NbPrSr2As6O21 (space group P-42m), (100)-oriented surface, from the bulk band edges
functional: ML-HSE
remark: 4f levels left out
electron affinity: 4.74 eV

BaLaNi4Si2 (space group P-6m2)
functional: ML-r²SCAN
electrical resistivity times electron mean free path (ρ·λ) for transport along the best axis: 8.3 ×10⁻¹⁶ Ω m²

TlV2SbO8 (space group Pnma)
functional: ML-r2SCAN+U
maximum atomic magnetic moment μ_max: 0.72 Bohr magnetons

Ga3Mn6C2N (space group C2/m)
functional: ML-r²SCAN
αs (opaque sample): 45.0 %

CuPd(110) on CuAl2-structured Ta2Si(101)
functional: ML-r2SCAN+rVV10
remark: this method failed a lab check
adhesion work (no more than twice the surface energy of the metal): 3.92 J/m²

Ca5Pd2Sn5 (space group C2/m)
functional: ML-r²SCAN
imaginary part of the interband dielectric function at 1 eV: 22.5

Ba14H14O6 (space group P-1)
functional: ML-r2SCAN+rVV10
atomic volume: 21.7 Å^3/atom

La2ScO3Sn4 (space group P-4m2)
functional: ML-r²SCAN
electrical resistivity times electron mean free path (ρ·λ) for transport along the best axis: 18.2 ×10⁻¹⁶ Ω m²